ML estimates for real and hypothetical materials (not simulated directly).

According to ML-r2SCAN, Na8Sr7CaP8(10-10) in P63/mmc, No. 194 has a r2SCAN Ead(H2O) of -0.9 eV. According to ML-r2SCAN, the (001) surface of TaY4As3Se in C2/m has an E_ads(O) from r2SCAN of -2.7 eV. At the ML-RPBE level, the (101) surface of Ta4Mn4C3N3 in Pmm2 shows an adsorption energy of atomic hydrogen at the GGA-RPBE level of -0.6 eV. According to ML-RPBE, GaCr5Se8(4 0 -1) in C2/m, No. 12 has a RPBE Ead(CO) of -0.7 eV. According to ML-r2SCAN, K3Sr2RuO6(0 0 1) in C2/m, No. 12 has an E_ads(H) from r2SCAN of -0.6 eV. According to ML-RPBE, AgCo2Bi4(1 0 1) in P2/m, No. 10 has an adsorption energy of atomic oxygen at the GGA-RPBE level of 1.0 eV. At the ML-RPBE level, HfGa(1 0 1) in P4/mmm, No. 123 shows a RPBE Ead(CO) of -1.5 eV. At the ML-RPBE level, NaLu2AgO4(10-10) in P-3m1, No. 164 shows an adsorption energy of atomic sulfur at the GGA-RPBE level of 0.5 eV. According to ML-RPBE, the (10-11) surface of CeMg2Pt9 in R-3m has a RPBE Ead(OH) of -0.8 eV. At the ML model of the study of adsorption in HSE06+D4 (starting from r2SCAN's structures) level, Cu4Ge3Ti(0 1 2) in P21/m, No. 11 shows an oxygen adsorption energy E_ads at the HSE06-D4 level of -0.8 eV. At the ML-r2SCAN level, CuGe3Se4(1 0 1) in Pmn21, No. 31 shows an E_ads(H) from r2SCAN of 0.0 eV. According to ML-RPBE, the (112) surface of Ni6SiTe2 in I4mm has a RPBE Ead(OH) of 0.0 eV. At the ML-r2SCAN level, the (001) surface of Cu9Hg4Be3Pt4Se20 in I-4 shows a r2SCAN Ead(OOH) of 4.0 eV. At the ML model of the study of adsorption in HSE06+D4 (starting from r2SCAN's structures) level, the (110) surface of ZnInAlO4 in Imma shows an E_ads of NH3 (HSE06+D4) of -1.4 eV. At the ML-r2SCAN level, Fe4Pd5(3 0 1) in I4/mmm, No. 139 shows a r2SCAN Ead(N2) of -0.3 eV. According to an ML model of the study of adsorption in HSE06+D4 (starting from r2SCAN's structures), Sr3Au3Pd2(0 1 0) in Cmcm, No. 63 has an oxygen adsorption energy E_ads at the HSE06-D4 level of 0.0 eV. According to an ML model of the study of adsorption in HSE06+D4 (starting from r2SCAN's structures), Ca5Zr2Sb2(1 0 0) in Cmce, No. 64 has an oxygen adsorption energy E_ads at the HSE06-D4 level of -2.9 eV. At the ML-r2SCAN level, LiRhAl2(1 1 1) in Fm-3m, No. 225 shows an E_ads(C) from r2SCAN of 3.1 eV. At the ML-RPBE level, the (001) surface of YGe2 in Fddd shows an adsorption energy of atomic hydrogen at the GGA-RPBE level of 0.1 eV. According to ML-r2SCAN, Ba5Sr6(0 1 0) in Cm, No. 8 has an E_ads(H) from r2SCAN of -0.8 eV. According to ML-r2SCAN, ErRuGa(1 0 1) in Pnma, No. 62 has an E_ads(O) from r2SCAN of -1.9 eV. According to ML-r2SCAN, BaLa2Ru(1 0 1) in Pmmn, No. 59 has a r2SCAN Ead(OH) of -2.4 eV. At the ML-RPBE level, NiPtAs(0001) in P63/mmc, No. 194 shows a RPBE Ead(CO) of -1.0 eV. According to an ML model of the study of adsorption in HSE06+D4 (starting from r2SCAN+rVV10's structures), MgAg6Ga2(1 0 0) in C2/m, No. 12 has a hydrogen adsorption energy E_ads at the HSE06-D4 level of 0.1 eV.